Compound	Functional	Result
kesterite-type CZTS(001) with a rhombohedral lanthanum aluminate (10$\bar{1}$4) overlayer, coincidence cell 3	ML-r2SCAN+rVV10 with HSE06 band edges	hole barrier from LaAlO$_{3}$ into Cu$_{2}$ZnSnS$_{4}$ -2.6 eV
Pm-3m Rb3AuO(100) on Fd-3m C(100)	ML-r2SCAN+rVV10 with HSE06 band edges	hole barrier from Rb$_{3}$AuO into C 0.9 eV